Estimated by a model fitted to DFT

polar orthorhombic HfO2, Al on Hf's site next to interstitial Mn / estimated HSE06 / binding energy (positive if they attract) (Al_Hf(0) + Mn_i(+4) → Al_Hf–Mn_i(+4)) 2.11 eV